Estimates, from a fitted model

Columns: ML-estimated static dielectric constant; ML-estimated enthalpy of formation [eV/atom]; ML-estimated θ_D [kelvins]
NaGeN, 10.6 -0.30 449
Ba5P2Ta2O15, 14.4 -3.2 337
SrSi2Fe2O8, 9.5 -2.7 475
TaS₂F, 31.7 -1.7 230
Re3P7 (space group Im-3m), 25.7 -0.46 530
RbTi₂BiO₆, 94 -2.6 378
SrBi₂O₄, 18.2 -1.8 201
PbNiO₂, 19.1 -1.1 248
ZrTi2O6, 45.1 -3.4 622
HfMgO₃, 16.1 -3.6 529
Ba₂ZnTi₂O₇, 23.3 -3.1 389
CuLa₀.₃Bi₁.₇O₄, 29.9 -1.4 287
CuMgH₃BrO₃, 6.2 -1.4 347
CsTiPO₅, 17.1 -2.9 450
AgTa₀.₃₈Nb₀.₆₂O₃ (space group Pbcm), 381 -2.1 357
I₂O₇, 7.6 -0.14 275
InNi₂O₅ (space group Pbam), 15.0 -1.2 448
Y2Te3, 16.8 -1.6 207
Zr₀.₉₉Pd₀.₀₁O₂, 22.2 -3.8 586
LiIBr₂, 7.4 -0.9 130
Ge3(InO3)4, 10.7 -1.9 424
KCaF3, 7.1 -3.7 419
NdCrN₃, 28.7 -1.0 496
TbY₃Sc₄Si₂S₈, 18.8 -1.9 387
GaNbS₆Ti, 35.9 -1.1 300
Ca2Zn0.2Co0.8WO6, 19.4 -2.6 453
Ca₀.₉₅Y₀.₀₅Ti₀.₉₅In₀.₀₅SiO₅, 58 -3.3 602
Cd₀.₇Zn₀.₃As₂, 16.4 -0.12 229
Be₀.₆₂Mg₀.₃₈O, 8.8 -3.1 1025
Bi₂As₂O₇, 30.9 -1.4 296
Ba₂LaPCe₀.₀₁₈O₄.₈₂₈₈S₁.₂₀₇₂, 15.6 -3.1 300
LaBa₄SbS₈, 15.6 -1.9 217